Rough figures, taken from calculations and perturbed at random

* diamond cubic Si (Fd-3m), Ga on Si's site next to In on Si's site: approximate HSE06 transition level below conduction band (-1/-2) -0.39 eV
* diamond (C), As_C-Mg_C associate: approximate HSE06 transition level below conduction band (+1/0) 2.4 eV
* rutile O2Sn, N_O-Nb_Sn associate: approximate HSE06 (remark: N_O–Nb_Sn(+6) may not be converged; the host may rearrange around N_O–Nb_Sn(+6)) transition level below conduction band (+6/+1) 2.09 eV
* monoclinic O2Zr (P2_1/c), Si_Zr: approximate HSE06 transition level below conduction band (0/-1) 0.16 eV
* tetragonal GeO2, As_Ge-N_O associate: approximate HSE06 transition level below conduction band (+1/0) 2.68 eV
* zircon (O4SiZr), Al_Si-P_Si associate: approximate HSE06 transition level below conduction band (+1/0) 6.06 eV
* wurtzite AlN (P6_3mc), Ge_Al-Si_Al associate: approximate HSE06 transition level below conduction band (0/-2) 0.44 eV
* beta-Ga2O3, N_O-Zn_Ga associate: approximate HSE06 (remark: the host may rearrange around N_O–Zn_Ga(+4)) transition level below conduction band (+4/+3) 3.45 eV
* ZnTe (F-43m), vacancy of Zn next to a vacancy of Zn: approximate HSE06 (remark: v_Zn–v_Zn can rearrange into a lower defect) transition level below conduction band (-2/-3) 0.52 eV